At the ML-r²SCAN level, ScCoRh (Pnma, no. 62) shows a vibrational free energy F_vib at T = 1000 K of -385 meV atom⁻¹.
According to ML-r²SCAN+rVV10, SrCaCdAsP (Cmc21) has a vibrational free energy F_vib at T = 1000 K of -422 meV atom⁻¹.
At the ML-r²SCAN level, Ca2Cu2Cd2O5 (C2/m, no. 12) shows a vibrational free energy F_vib at T = 1000 K of -301 meV atom⁻¹.
According to ML-r²SCAN, LiLaAl4ZnO9 (P-1, no. 2) has a vibrational free energy F_vib at T = 1000 K of -167 meV atom⁻¹.
According to ML-r²SCAN, NdScGe (P63mc, no. 186) has a vibrational free energy F_vib at T = 1000 K of -443 meV atom⁻¹.
According to ML-r²SCAN, BaZrN2 (Pnma, no. 62) has a vibrational free energy F_vib at T = 1000 K of -291 meV atom⁻¹.
At the ML-r²SCAN level, Sc2Si (Pnma) shows a vibrational free energy F_vib at T = 1000 K of -324 meV atom⁻¹.
At the ML-r²SCAN+U level, Y3Sc3Nb2O12 (P31, no. 144) shows a vibrational free energy F_vib at T = 1000 K of -214 meV atom⁻¹.
According to ML-r²SCAN, SmB3C (Pm-3m, no. 221) has a vibrational free energy F_vib at T = 1000 K of -115 meV atom⁻¹.
At the ML-r²SCAN+rVV10 level, tungsten sulfoselenide (R3m, no. 160) shows a vibrational free energy F_vib at T = 1000 K of -310 meV atom⁻¹.
According to ML-r²SCAN+rVV10, C3H6AgO7P (P-1, no. 2) has a vibrational free energy F_vib at T = 1000 K of -32 meV atom⁻¹.
At the ML-r²SCAN level, C5Sn2O12 (P-1, no. 2) shows a vibrational free energy F_vib at T = 1000 K of -146 meV atom⁻¹.